Output of a DFT surrogate for real and hypothetical materials (not simulated directly)

formula & space group & theory & modulus of elasticity in shear [GPa] \\
\hline
Y3B12Se2 & Cmmm & ML-DFT (r2SCAN) & 85 \\